Learned estimates of DFT results (not first-principles results).

formula & functional & remark & electron barrier [eV] \\
\hline
amorphous Sr0.6Ca0.4O1 on 4H-SiC & ML-r2SCAN with hybrid band edges & a learned potential made the glass; this method failed a lab check & -0.7 \\
a-Y0.8Ge0.2O1.16N0.29–GaN interface & ML-r2SCAN with hybrid band edges & a learned potential made the glass; this method failed a lab check & 1.2 \\
a-Si0.8Tm0.2O1.9–GaN interface & ML-r2SCAN with hybrid band edges & a learned potential made the glass; this method failed a lab check; 4f levels left out & 3.6 \\
a-Hf0.9Mg0.1O1.9–1L WSe2 interface & ML-r2SCAN with hybrid band edges & a learned potential made the glass; this method failed a lab check & 1.7 \\
amorphous Tm0.7Be0.3O1.35 on SiGe & ML-r2SCAN with hybrid band edges & a learned potential made the glass; this method failed a lab check; 4f levels left out & 2.4 \\
a-Hf0.6Ti0.4O2–4H-SiC interface & ML-r2SCAN with hybrid band edges & a learned potential made the glass; this method failed a lab check & 0.1 \\
amorphous In1O0.33N0.78 on GaN & ML-r2SCAN with hybrid band edges & a learned potential made the glass; this method failed a lab check & -1.4 \\
a-Zr0.7Ba0.3O1.7–Ge interface & ML-r2SCAN with hybrid band edges & a learned potential made the glass; this method failed a lab check & 2.5 \\
amorphous Ga0.6Hf0.4O1.7 on GaN & ML-r2SCAN with hybrid band edges & a learned potential made the glass; this method failed a lab check & 1.1 \\
amorphous P0.8Lu0.2O2.3 on GaAs & ML-r2SCAN with hybrid band edges & a learned potential made the glass; this method failed a lab check & 4.1 \\
a-Ta0.8Si0.2O1.46N0.63–GaN interface & ML-r2SCAN with hybrid band edges & a learned potential made the glass; this method failed a lab check & 0.8 \\
amorphous Si0.9Ca0.1O1.9 on monolayer MoTe2 & ML-r2SCAN with hybrid band edges & a learned potential made the glass; this method failed a lab check & 2.2 \\